Surrogate-model predictions

ML-predicted r2SCAN+rVV10 run on Im-3m Cs(111) on Cmce Ga(100) finished: ideal work of separation (W_sep) = 0.96 J m⁻²
ML-predicted r2SCAN+rVV10 run on MgAu(100) deposited on Li2O(111) (remark: this method failed a lab check: work of separation) finished: ideal work of separation (W_sep) = 0.58 J m⁻²
ML-predicted r2SCAN+rVV10 run on Pm-3m LiTl(111) on R-3m KNdS2(10-14) (remark: this method failed a lab check: work of separation) finished: ideal work of separation (W_sep) = 0.73 J m⁻²
ML-predicted r2SCAN+rVV10 run on ScAl3(100) deposited on K3As(0001) (remark: this method failed a lab check: work of separation) finished: ideal work of separation (W_sep) = 0.58 J m⁻²
ML-predicted r2SCAN+rVV10 run on Cr5B3(001) deposited on ZnO(11-20) (remark: this method failed a lab check: work of separation) finished: ideal work of separation (W_sep) = 3.38 J m⁻²
ML-predicted r2SCAN+rVV10 run on IrO2(100) deposited on LaRhO3(100) (remark: this method failed a lab check: work of separation) finished: ideal work of separation (W_sep) = 3.54 J m⁻²
ML-predicted r2SCAN+rVV10 run on Pnnm Pd2B(110) on Im-3m Fe(110) finished: ideal work of separation (W_sep) = 3.41 J m⁻²
ML-predicted r2SCAN+rVV10 run on F-43m NiMnSb(110) on P-3m1 PtSe2(0001) finished: ideal work of separation (W_sep) = 0.91 J m⁻²
ML-predicted r2SCAN+rVV10 run on W2C(010) deposited on FeSn(0001) finished: ideal work of separation (W_sep) = 4.48 J m⁻²
ML-predicted r2SCAN+rVV10 run on NbAs(103) deposited on LaNbO4(22-1) (remark: this method failed a lab check: work of separation) finished: ideal work of separation (W_sep) = 1.24 J m⁻²
ML-predicted r2SCAN+rVV10 run on TiTc(110) deposited on K2S(110) (remark: this method failed a lab check: work of separation) finished: ideal work of separation (W_sep) = 1.05 J m⁻²
ML-predicted r2SCAN+rVV10 run on LaPd3(110) deposited on tetragonal HfO2(100) (remark: this method failed a lab check: work of separation) finished: ideal work of separation (W_sep) = 1.46 J m⁻²